Read every value below as a machine-learned estimate of what the stated method would give, not as a calculation or measurement. Some random noise has been added.

Question: For the interface between NiAl(110) and α-MoB-type MoB(110) containing 2.7 atoms/nm² of B (remark: not checked against measurements), what is the relaxed adhesion energy (work per area to split the interface, minimized over which surface keeps the impurity) in ML-predicted r2SCAN? Answer: 2.99 J/m2.
At the ML-predicted HSE06 level, the association energy (energy released on pairing, with all species neutral) for a single Ag interstitial and the Al interstitial in adjacent positions in the Ge lattice is 0.9 eV.
Note on a defect pair in Si2N2O with a vacancy on the O sublattice next to substitutional Zn on the Si site: pair dissociation energy (energy needed to split the neutral pair into isolated neutral defects) with ML-predicted HSE06 is 4.0 eV.
Next is Cu3Au(111) on TiSi2(111) (C49 structure) with 13.1 B atoms per square nanometre where the two meet (remark: this method has passed no lab check, and failed one on pairs that react), where ML-predicted r2SCAN+rVV10 puts the work of separation (relaxed separated slabs minus the joined interface, per unit area, with the impurity on its preferred side) at 2.0 J/m².
In this work, the work of adhesion (energy per area to part the interface into relaxed surfaces, leaving the impurity where the energy is lower) for the Ir(111)/HfO2(110) (polar orthorhombic hafnia structure) junction incorporating 1.4e15 Zr atoms per square centimetre (remark: this method failed a lab check: a work of adhesion's change between two substrates) at the ML-predicted r2SCAN+rVV10 level is 2.9 J/m².
The ML-predicted r2SCAN work of separation after relaxation for Pd(111) in contact with ZrO2(110) (polar orthorhombic hafnia structure) across an interface containing 0.82 ML of O (remark: not checked against measurements) is about 0.6 J/m2.
For reference, the ML-predicted r2SCAN segregation energy (minimum dopant energy over interface sites minus its energy within the semiconductor) for Ge occupying one Si site at the Si(001) face beneath a layer of amorphous ScTaO4 (remark: an idealized interface; a learned potential made the glass) is -0.2 eV.
The value we adopt for the ML-predicted HSE06 pair binding energy of As on the O sublattice in the first coordination shell of a single As atom replacing O in monoclinic ZrO2 (remark: all defects neutral) is 0.8 eV.
For interstitial Ni added to a vacant site bordered by four As in substitutional positions in silicon, the interstitial binding energy (relative to the existing neutral cluster and a distant neutral interstitial, positive if bound) at the ML-predicted HSE06 level of theory is 2.5 eV.
Our ML-predicted HSE06 estimate of the binding energy for an extra Au atom between lattice sites and one Hf atom in an interstitial position on neighbouring sites in bulk 2H-WSe2 (remark: all defects neutral) is 0.7 eV.
